Surrogate-model predictions

beta-SiC, Al_Si-Cl_C complex / surrogate HSE06 / fixed-charge binding energy (q = +2): 2.11 eV
zinc-blende InP, substitutional Se on the P sublattice next to an extra, interstitial Na atom / ML-estimated HSE06 / binding energy (positive if they attract) (between neutral defects): -0.39 eV
hexagonal La2O3, nearest-neighbour pair of the C_i defect and one Y atom in place of a host La atom / surrogate HSE06 / binding energy (positive if they attract) (Y_La(0) + C_i(-2) → Y_La–C_i(-2)): 0.33 eV
HfZrO4 in Pc, Na_Zr-W_Hf pair, an ordered alloy / estimated HSE06 / binding energy of the complex formed via Na_Zr(-3) + W_Hf(0) → Na_Zr–W_Hf(-3): 0.18 eV
β-Ga2O3, Br_O-K_i pair / ML-estimated HSE06 / pair binding energy (Br_O(+1) + K_i(+1) → Br_O–K_i(+2)): -0.34 eV
wurtzite GaN in P63mc, nearest-neighbor pair of Y in place of one Ga atom and Cd replacing a Ga atom / ML-HSE06 / association energy for Cd_Ga(+1) + Y_Ga(0) → Cd_Ga–Y_Ga(+1): 0.05 eV
alpha-Al2O3 in R-3c, gallium on the oxygen site paired with yttrium substituting for aluminum / estimated HSE06 / energy gain upon Ga_O(-1) + Y_Al(0) → Ga_O–Y_Al(-1): 0.44 eV
zinc-blende GaP in F-43m, Cl_P-H_i pair / surrogate HSE06 / binding energy (Fermi level at the valence band's top): -0.62 eV